A fitted model's guesses for materials that may not exist

We ran ML-DFT-r2SCAN on Ca2PbSnTeSe3 (Pmmm) (evaluated at temperature T = 300 K) and found that its frequency ω at which the normalized cumulative κL reaches 50% is 52.2 cm⁻¹.